All values below are estimates from a machine-learned model of what the named method would give, not calculations or measurements. Some random noise has been added.

With the surrogate HSE06 functional, the E_b (neutral pair from neutral constituents, energy released on pairing) for a pair made of Zr at the Si position and a Fe interstitial in alpha-quartz SiO2 (No. 154) works out to 1.0 eV.
For the B_Si substitutional defect at the buried interface of Tl-covered Si(100) (remark: an idealized interface), surrogate r2SCAN gives the segregation energy (negative when the best interface site is more stable than a site inside the semiconductor) as -0.3 eV.
Evaluating the segregation energy (energy change on moving the dopant from inside the semiconductor to its most stable interface site) for Co at an interstitial site at the plane of contact between WB and Si(100) (remark: an idealized interface) with surrogate r2SCAN gives -2.5 eV.
In the case of Sc(0001) deposited over S at 1.10 monolayer coverage on Ta-terminated Ta₂B(001) (remark: not checked against measurements), the work of separation (relaxed separated slabs minus the joined interface, per unit area, with the impurity on its preferred side) from surrogate r2SCAN is about 2.8 J/m^2.
Here the pair binding energy (energy cost of separating the pair) for neutral defects for a vacancy of Si next to Hf on Si's site in zinc-blende SiGe (F-43m, an ordered alloy) is given by surrogate HSE06 as 2.35 eV.
Density functional theory with surrogate HSE06 puts the association energy (energy released on pairing) for neutral defects for Ag on Ti's site next to La on Ti's site in rutile TiO2 (P42/mnm) at about -0.24 eV.
Next is the interface between Ag(111) and IrO₂(100) containing F at 0.90 monolayer coverage (remark: not checked against measurements), where surrogate r2SCAN puts the work of separation (relaxed, with the impurity staying on whichever surface gives the lower energy) at 1.5 J/m^2.
The surrogate r2SCAN film-substrate work of separation (including relaxation, with the impurity remaining on the surface where it is more stable) for the Al(111)/Hf-terminated HfB₂(0001) boundary decorated with 0.44 ML of Cl (remark: not checked against measurements) is 0.4 J/m^2.
For a system consisting of the Au(001)/IrSi(011) stack with H at 1/3 monolayer coverage between the layers (remark: this method has passed no lab check, and failed one on pairs that react), the surrogate r2SCAN+rVV10 work of separation (relaxed, with the impurity staying on whichever surface gives the lower energy) is 2.2 J/m^2.
For Co(0001)/VB(111) with S at 0.14 monolayer coverage between film and substrate (remark: not checked against measurements), we find the surrogate r2SCAN relaxed work of adhesion to be 4.3 J/m^2.
If you need the binding energy (positive if they attract) (between neutral defects) for the S$_{i}$-H$_{O}$ associate in zinc oxide, surrogate HSE06 gives about 2.9 eV.
At the surrogate r2SCAN+rVV10 level, the work of separation (relaxed separated slabs minus the joined interface, per unit area, with the impurity on its preferred side) for NiAl(110) on Ta-terminated Ta₂B(001) with an amount of F equivalent to 0.58 ML where the two meet (remark: this method has passed no lab check, and failed one on pairs that react) is 0.4 J/m^2.
